Surrogate-model predictions for possibly hypothetical materials (not first-principles results):

We ran ML-DFT-r2SCAN on Sr₈La₃Ga₉CuPt₁₃ [P3̄m1, no. 164] and found that its Drude plasma energy ħΩ_p is 3.21 eV.
When iron bismuth antimonide (Fe₄BiSb₁₂) [Im3̄, no. 204] is calculated with ML-DFT-r2SCAN, the Drude plasma energy ħΩ_p is 1.60 eV.
When tantalum tungsten silicide (TaW₂Si₆) [C222, no. 21] is calculated with ML-DFT-r2SCAN, the Drude plasma energy ħΩ_p is 2.93 eV.
When intermetallic Sr₈Mn₇Ni₈ [Cm, no. 8] is calculated with ML-DFT-r2SCAN, the Drude plasma energy ħΩ_p is 1.68 eV.
We ran ML-DFT-r2SCAN on intermetallic Mg₃RhSn [Cmcm, no. 63] and found that its Drude plasma energy ħΩ_p is 4.34 eV.
When intermetallic Sr₂PdAl₃ [P6₃/mmc, no. 194] is calculated with ML-DFT-r2SCAN, the Drude plasma energy ħΩ_p is 3.62 eV.
When Mg7TiV2In4Rh9 [Cm] is calculated with ML-DFT-r2SCAN, the r2SCAN plasma frequency is 1.99 eV.
We ran ML-DFT-r2SCAN on intermetallic Cu₃Pt₄Au₉ [I4₁32, no. 214] and found that its Drude plasma energy ħΩ_p is 4.81 eV.
We ran ML-DFT-r2SCAN on tantalum iron boride (TaFeB) [Pnma, no. 62] and found that its Drude plasma energy ħΩ_p is 2.34 eV.
When intermetallic Ni₆Ag₅Pd [Cmmm, no. 65] is calculated with ML-DFT-r2SCAN, the Drude plasma energy ħΩ_p is 5.11 eV.
When Hf₄In₈Co₄Cu₃Mo₂ [I4/mmm, no. 139] is calculated with ML-DFT-r2SCAN, the Drude plasma energy ħΩ_p is 2.44 eV.
When intermetallic Hf₄Ti₂ZnAu [P3̄1m, no. 162] is calculated with ML-DFT-r2SCAN, the Drude plasma energy ħΩ_p is 2.41 eV.
We ran ML-DFT-r2SCAN on zirconium platinum silver germanide (Zr₂Pt₃AgGe₄) [P2, no. 3] and found that its Drude plasma energy ħΩ_p is 2.91 eV.
We ran ML-DFT-r2SCAN on palladium gallium titanium sulfide (PdGaTiS₃) [P2₁/m, no. 11] and found that its Drude plasma energy ħΩ_p is 2.04 eV.
When Ag3Zr2 [P4/mmm] is calculated with ML-DFT-r2SCAN, the Drude plasma energy ħΩ_p is 3.32 eV.
When intermetallic NbMnSn₄ [P6₂22, no. 180] is calculated with ML-DFT-r2SCAN, the Drude plasma energy ħΩ_p is 2.89 eV.
When intermetallic Sr₂Mg₁₆Zn [P3̄1m, no. 162] is calculated with ML-DFT-r2SCAN, the Drude plasma energy ħΩ_p is 3.96 eV.
We ran ML-DFT-r2SCAN on intermetallic Zr₂Cu₂Ga [P4/mbm, no. 127] and found that its Drude plasma energy ħΩ_p is 3.12 eV.
We ran ML-DFT-r2SCAN on YTi₁₄Si₃P₄ [Cmmm, no. 65] and found that its Drude plasma energy ħΩ_p is 2.32 eV.
When Fe2TiB [P4/mmm] is calculated with ML-DFT-r2SCAN, the Drude plasma energy ħΩ_p is 3.59 eV.
When strontium zirconium oxide (Sr₃Zr₂O₆) [R3̄c, no. 167] is calculated with ML-r2SCAN+rVV10, the Drude plasma energy ħΩ_p is 1.44 eV.
We ran ML-r2SCAN+rVV10 on CaSc₅TlSn₂N₆ [P3̄m1, no. 164] and found that its Drude plasma energy ħΩ_p is 3.79 eV.
When intermetallic Pt₆Rh₅Zn [Immm, no. 71] is calculated with ML-DFT-r2SCAN, the Drude plasma energy ħΩ_p is 4.30 eV.
We ran ML-DFT-r2SCAN on intermetallic TiV₄Mn₅ [P4/mmm, no. 123] and found that its Drude plasma energy ħΩ_p is 3.97 eV.